All results below come from a machine-learned surrogate that estimates what the named method would give; none is a calculation or measurement. Some random noise has been added.

The dopant segregation energy (positive if the dopant prefers the semiconductor interior to every interface site) obtained with estimated DFT (r2SCAN) for substitutional Zn at an interface site in the TaB₂/SiGe(110) stack (remark: an idealized interface) is about -1.39 eV.
For the total cluster binding energy of the vacancy-dopant cluster N2Mg2V in diamond-cubic Ge (Fd-3m) (remark: all defects neutral), estimated hybrid DFT (HSE06) yields 4.3 eV.
The estimated hybrid DFT (HSE06) functional places the association energy for neutral pair from neutral constituents (energy cost of separating the pair) for the Cl–Ta complex (ClO–TaTi) in anatase O2Ti (I4_1/amd, tetragonal) at 1.0 eV.
The short answer is that the estimated DFT (r2SCAN) segregation energy (dopant energy at the best interface site minus that inside the semiconductor) for the LaGe/Si(100) interface with an extra C atom between lattice sites (remark: an idealized interface) is -3.5 eV.
Method: estimated r²SCAN+rVV10; property: film-substrate work of separation (including relaxation, with the impurity remaining on the surface where it is more stable); structure: Au(111) on SiC(110) (zinc blende structure) with a sheet density of 7.5e14 Mn atoms per cm² where the two meet (remark: this method failed its lab check); value: 2.83 J m⁻².
Q: What is the estimated hybrid DFT (HSE06) E_bind (neutral defects, energy cost of separating the pair) for the Ba-B pair (Ba_Si–Bᵢ) in silicon-I? A: 3.28 eV.
Estimated separation energy per unit area (after relaxation, impurity kept on the side that minimizes the energy) for the Co(0001)/Y₂SiO₅(001) (X2 oxyorthosilicate type) boundary decorated with 3.1e14 atoms/cm² of S (remark: not checked against measurements) (estimated DFT (r2SCAN)): 0.9 J m⁻².
The pairing energy (isolated defects minus complex) for neutral defects that estimated hybrid DFT (HSE06) assigns to As_C–F_i in 4H-silicon carbide is 2.82 eV.
Evaluating the neutral-pair binding energy (positive when the pair is more stable than its separate neutral parts) for 1L-MoS₂ with one C atom in place of a host Mo atom sitting right next to a single vanadium adatom with estimated hybrid DFT (HSE06) gives about 5.5 eV.
The estimated hybrid DFT (HSE06) number for the capture energy (drop in energy on adding one neutral interstitial to the neutral cluster) of the complex formed when one Zn atom in an interstitial position joins a vacancy whose nearest neighbours include one As in Si is about 5.04 eV.
With estimated DFT (r2SCAN), the bulk-to-interface segregation energy for an interstitial Cr atom located at the Si(110)/HfRh₃ boundary (remark: an idealized interface) is -3.12 eV.
For S on the Si sublattice at the interface of Si(110) with an overlayer of Ru (remark: an idealized interface), estimated DFT (r2SCAN) gives the interfacial segregation energy as -2.29 eV.
When a pair made of a vanadium-for-Cu substitution and a Ca-for-Cu substitution in cuprite (cuprous oxide) is treated with estimated hybrid DFT (HSE06), the Eb for neutral pair from neutral constituents (isolated defects minus complex) is 0.63 eV.
The work of separation for a film of Sn(100) on SnO(001) (litharge type) with C at a dose of 2.3e14 cm^-2 at the interface (remark: this method failed a lab check: a work of adhesion's change between two substrates), according to estimated r²SCAN+rVV10, is 0.5 J m⁻².
Based on estimated hybrid DFT (HSE06), the binding energy of the complex for neutral pair from neutral constituents (> 0 is attractive) for P on Ti's site next to interstitial Pt in rutile TiO2 (P42/mnm) is estimated at 1.8 eV.
Checked the estimated DFT (r2SCAN) segregation energy (minimum dopant energy over interface sites minus its energy within the semiconductor) for Zr at an interstitial site where SrSi meets SiGe(110) (remark: an idealized interface) and got about -1.91 eV.
[estimated DFT (r2SCAN)] The relaxed film-substrate work of separation for the Nb(110)-on-LiYF₄(101) (scheelite type) interface carrying a sheet density of 4.4e14 Al atoms per cm² (remark: not checked against measurements) is 0.37 J m⁻².
